Within ML-r2SCAN meta-GGA, amorphous HfO2 with a crystalline Zr3WC4 metal gate, with 7 interfacial O atoms per nm² (remark: a learned potential made the glass; this method failed a lab check) is found to have an effective gate work function φm,eff of 3.87 eV. A (210) slab of sodium tetrachloroindate (Pbcn) was studied in ML-r2SCAN meta-GGA, where its E_surf equals 0.16 J/m^2. calcium platinum hafnium oxide (Ca2PtHfO6) (Fm-3m) was studied in ML-HSE06 hybrid DFT, where its ε∞ equals 4.64. A (100) slab of Zr8OI2 (C2/m) was studied in ML-r2SCAN meta-GGA, where its E_surf equals 0.71 J/m^2. Ta3NbCo4Rh2 intermetallic (P-1) was studied in ML-r2SCAN meta-GGA, where its ħω_p equals 2.37 eV. Ti3Nb on amorphous HfO2 with 4.5 O/nm² between them was studied in ML-r2SCAN meta-GGA (remark: a learned potential made the glass; this method failed a lab check), where its effective gate work function φm,eff equals 3.68 eV. iron cobalt arsenide (FeCoAs2) (P21/m) was studied in ML-r2SCAN meta-GGA, where its bulk modulus K equals 127 GPa. the 1L WS2/amorphous Sn0.6Dy0.4O1.46N0.16 interface was studied in ML-r2SCAN with hybrid band edges (remark: a learned potential made the glass; this method failed a lab check; 4f levels left out), where its CBO (Sn0.6Dy0.4O1.46N0.16 minus WS2) equals 0.17 eV. a cubic CoSi2 (111) contact on rhombohedral CdCl2 (0001) was studied in ML-r2SCAN+rVV10 with HSE06 band edges (remark: this method failed a lab check), where its φBn equals 1.17 eV. Within ML-r2SCAN with HSE06's shift, glassy Nb2O5–TiO2–BaO (30.7 mol% Nb2O5, 47.1 mol% TiO2, 22.2 mol% BaO) (remark: a learned potential made the glass; this method failed a lab check) is found to have an estimated optical gap E_opt from Tauc extrapolation of 4.22 eV. Within ML-r2SCAN+rVV10 and HSE06, copper tetracyanonickelate (Cmcm) is found to have a static εr of 4.05. Within ML-r2SCAN+rVV10 with HSE06 band edges, the Nb (110)/rock salt-type KBr (001) interface is found to have a φBn of 1.35 eV. Within ML-r2SCAN+rVV10, Fm-3m LiF(100) on I-42d ZnCN2(100) (remark: this method failed a lab check) is found to have a W_sep of 0.36 J/m^2. Within ML-r2SCAN with HSE06 band edges, the interface between Mo3Ge and 3C-SiC (110) (remark: this method failed a lab check) is found to have a φBn of 0.53 eV. Within ML-r2SCAN meta-GGA, titanium tungsten phosphide (TiW3P4) (Pm) is found to have a ħω_p of 3.09 eV. Within ML-r2SCAN meta-GGA, Mn2Pd2Be intermetallic (Immm) is found to have a formation energy from the elements of -0.39 eV per atom.